Note: every value here is a machine-learned estimate of the named method's result; none was calculated or measured. Some random noise has been added.

When the GaV cluster in germanium with Ru at an interstitial site attached (remark: all defects neutral) is treated with estimated HSE06, the interstitial trapping energy is about 3.49 eV.
Estimated binding energy (separated minus paired, all defects neutral) for Cr substituting for Ge in the first coordination shell of H substituting for Ge in germanium (estimated HSE06): 1.4 eV.
For the nearest-neighbour pair of one Zr atom in an interstitial position and Re on a host lattice site in Si, the estimated HSE06 pair binding energy (neutral charge states, negative if unbound) is 1.8 eV.
The predicted pair binding energy for interstitial Al next to one Fe atom in place of a host Si atom in SiGe, ordered as zinc blende (the real alloy is random) (remark: all defects neutral), using estimated HSE06, is 2.6 eV.
Modelling a single Ni atom replacing Si and one Pt atom in place of a host Si atom in adjacent positions in the SiGe lattice with estimated HSE06, one finds that the binding energy (separated minus paired, all defects neutral) is -0.10 eV.
Within estimated HSE06, the defect-pair binding energy for Ti occupying one Si site and the Zr interstitial side by side in silicon (remark: all defects neutral) comes to 1.93 eV.
Our estimated HSE06 estimate of the pair binding energy for the nearest-neighbour configuration of the N_Ge substitutional defect and Cl at an interstitial site in Ge (remark: all defects neutral) is 2.0 eV.
For the binding energy (energy released when two neutral defects form a neutral pair) for the nearest-neighbour configuration of one Li atom in place of a host Ge atom and Nb substituting for Ge in germanium, the estimated HSE06 value is 2.35 eV.
